Machine-learning estimates, not calculations

Task: estimate the surrogate DFT (r2SCAN) result for Al migration by the interstitial mechanism in ZrO2 (P21/c) (monoclinic, charge +3).
Answer: migration barrier 2.21 eV

Q: What does estimated hybrid DFT (HSE06) give for Pd migration by the interstitial mechanism in Y2O3 (Ia-3) (bixbyite, charge +3)?
A: The migration barrier is 1.72 eV.

Q: What does ML-estimated DFT (r2SCAN) give for B migration by the interstitial mechanism in Si2N2O (Cmc21) (orthorhombic, charge +1)?
A: The migration barrier is 1.49 eV.

Q: What does ML-DFT (r2SCAN) give for As_i migration in zinc-blende GaP (F-43m, no. 216) (-1 charge state)?
A: The migration barrier is 0.82 eV.

Task: estimate the estimated DFT (r2SCAN) result for Sc migration by the interstitial mechanism in CdTe (F-43m) (zinc-blende, charge +1).
Answer: migration barrier 0.88 eV

Q: What does ML-estimated DFT (r2SCAN) give for Zr_i migration in zinc-blende ZnTe (F-43m, no. 216) (+4 charge state)?
A: The migration barrier is 1.69 eV.

Q: What does ML-estimated DFT (r2SCAN) give for Au_i migration in β-Ga2O3 (C2/m, no. 12) (+2 charge state)?
A: The migration barrier is 0.64 eV.

Q: What does ML-predicted DFT (r2SCAN) give for Ar migration by the interstitial mechanism in LiTaO3 (R3c) (rhombohedral, charge 0)?
A: The migration barrier is 1 eV.

Q: What does surrogate hybrid DFT (HSE06) give for diffusion of the Mo_C-V_C complex in 3C-SiC (F-43m, no. 216) (+1 charge state)?
A: The migration barrier is 5.73 eV.

Q: What does ML-predicted DFT (r2SCAN) give for P migration by the interstitial mechanism in WS2 (P63/mmc) (bulk 2H, charge +1)?
A: The migration barrier is 0.99 eV.

Task: estimate the ML-predicted hybrid DFT (HSE06) result for Br_i migration in zinc-blende BN (F-43m, no. 216) (-1 charge state).
Answer: migration barrier 2.36 eV

Task: estimate the estimated DFT (r2SCAN) result for Sb_i migration in corundum Al2O3 (R-3c, no. 167) (+1 charge state).
Answer: migration barrier 2.12 eV

Q: What does surrogate hybrid DFT (HSE06) give for diffusion of the Re_Ga-V_Ga complex in zinc-blende GaAs (F-43m, no. 216) (-2 charge state)?
A: The migration barrier is 2.37 eV.

Task: estimate the surrogate DFT (r2SCAN) result for Mo_i migration in zinc-blende InP (F-43m, no. 216) (+2 charge state).
Answer: migration barrier 1.22 eV

Q: What does estimated DFT (r2SCAN) give for Y migration by the interstitial mechanism in GeO2 (P42/mnm) (rutile, charge +3)?
A: The migration barrier is 1.03 eV.

Task: estimate the ML-estimated DFT (r2SCAN) result for H migration by the interstitial mechanism in LaAlO3 (R-3c) (rhombohedral, charge -1).
Answer: migration barrier 1 eV

Q: What does ML-predicted DFT (r2SCAN) give for diffusion of the As_O-V_O complex in hexagonal La2O3 (P-3m1, no. 164) (+1 charge state)?
A: The migration barrier is 1.85 eV.

Task: estimate the surrogate DFT (r2SCAN) result for Ru migration by the interstitial mechanism in HfO2 (P21/c) (monoclinic, charge +1).
Answer: migration barrier 3.13 eV

Q: What does surrogate hybrid DFT (HSE06) give for Se migration by the vacancy mechanism in Si3N4 (P63/m) (β-phase, on N's site, paired with a vacancy of N, charge 0)?
A: The migration barrier is 5.29 eV.